Surrogate-model predictions

ML-predicted HSE06 run on theta-Al2O3 (C2/m), nearest-neighbor pair of a Ni atom at an interstitial site and an Ag_Al substitution (remark: shallow levels aren't counted) finished: distance of the +1/0 level below the conduction band = 4.97 eV